Properties predicted by machine learning (not calculations).

compound	functional	unrelaxed work of adhesion [J/m2]
1L BiOCl contacted by AuAl₂(111)	ML-r2SCAN+rVV10	0.35